These calculated values have been blurred a little, so none is exact.

Approximate DFT-r2SCAN ΔG$_{seg}$ (bulk → GB) for Cd-doped Au at 850 K: -0.46 eV.
Note that the approximate DFT-r2SCAN impurity segregation energy (interface minus bulk Si$_{0.5}$Ge$_{0.5}$) for Sn in place of Ge or Si at the interface of Si0.5Ge0.5 on Si(110) (1.19×10¹⁴ per cm²) (remark: the alloy is an ordered stand-in) is 0.10 eV.
The approximate HSE06 + spin-orbit coupling prediction for the conduction band offset of Hg$_{0.3125}$Cd$_{0.6875}$Te with respect to MgSe$_{0.0625}$Te$_{0.9375}$ of the MgSe$_{1-x}$Te$_{x}$ (x = 0.9375)/Hg$_{x}$Cd$_{1-x}$Te (x = 0.3125) heterojunction grown on CdTe(110) is about -1.4 eV.
System: the cobalt Σ5(210) boundary with an interstitial boron impurity at site #1; functional: approximate LDA (VASP); GB segregation energy E$_{seg}$ per defect: -2.26 eV.
For the O$_{i}$-O$_{i}$ complex in alpha-aluminum oxide (remark: O_i–O_i(-4) may not be converged), the E$_{b}$ (O$_{i}^{2-}$ + O$_{i}^{2-}$ → (O$_{i}$–O$_{i}$)$^{4-}$, > 0 is attractive) expected from approximate DFT-HSE06 is about -0.29 eV.
With the approximate r2SCAN+rVV10 with HSE06 band edges functional, the conduction band offset of B$_{4}$C with respect to CdO for the monoclinic B$_{4}$C (010)/cubic CdO (100) interface works out to 3.19 eV.
The table lists the approximate HSE06 + spin-orbit coupling valence band offset of Zn$_{0.5}$Cd$_{0.5}$Se with respect to Hg$_{0.1875}$Zn$_{0.5625}$Mg$_{0.25}$Se for the Zn$_{x}$Cd$_{1-x}$Se (x = 0.5)/Hg$_{0.1875}$Zn$_{0.5625}$Mg$_{0.25}$Se heterojunction grown on InP(001) as about -0.4 eV.
We report the approximate DFT-HSE06 E$_{b}$ (neutral defects, > 0 is attractive) for the H$_{i}$-As$_{Si}$ complex in 4H-silicon carbide (No. 186) as about 2.44 eV.
What does approximate DFT-HSE06 give for the impurity segregation energy (interface minus bulk Al$_{0.25}$Ga$_{0.75}$N) of phosphorus substituted for nitrogen at the interface of Al$_{0.25}$Ga$_{0.75}$N grown on GaN(0001) (sheet concentration of 2.85×10¹⁴ atoms/cm²)? about -0.30 eV.
At the approximate DFT-HSE06 level, the E$_{b}$ (neutral defects, > 0 is attractive) for the Ge$_{Y}$-Al$_{Y}$ complex in cubic yttria is about 0.36 eV.
Next is Ca-doped Ag at 400 K, where approximate DFT-r2SCAN puts the E$_{seg}$ at the most stable site at -0.71 eV.
Checked the approximate DFT-r2SCAN lowest energy found at a separation of 3.92 Å relative to the nearest-neighbor pair (charge state +2) for the F$_{O}$-F$_{O}$ complex in antiferrodistortive STO (remark: sensitive to the host's soft mode; the perfect host can distort, which the reference lacks) and got -0.1 eV.
Within approximate r2SCAN with HSE06 band edges, the p-type Schottky barrier height for La2Ni3 on c-BN(001) (remark: this method failed its lab check) comes to about 1.5 eV.
If approximate DFT-r2SCAN is used for P on Si's site next to Sb on Si's site in zinc-blende SiGe (F-43m, an ordered alloy), the resulting lowest energy found at a separation of 5.55 Å relative to the nearest-neighbor pair (charge state +2) is about -0.2 eV.
At the approximate DFT-HSE06 level, the trap level E$_{t}$ − E$_{v}$ (0/-) for the N$_{i}$-B$_{Ga}$ complex in hexagonal gallium(III) nitride is about 2.16 eV.
If you need the dopant segregation energy (interface minus Si bulk) for In_Ge or In_Si at the Si$_{0.5}$Ge$_{0.5}$/Si(111) interface (sheet concentration of 1.95×10¹⁴ atoms/cm²) (remark: the alloy is an ordered stand-in), approximate DFT-r2SCAN gives -0.28 eV.
